Estimates from a network trained on simulations for possibly hypothetical materials (not calculations)

With ML-r²SCAN+rVV10, we obtain for ZrSi2(021) (Cmcm) deposited on FePt(001) (P4/mmm) a work function difference (ZrSi2 minus FePt) of 0.22 eV. With ML-r²SCAN+rVV10, we obtain for Rh2P(111) (Fm-3m) deposited on TiRe(110) (Pm-3m) a work function difference (Rh2P minus TiRe) of -0.08 eV.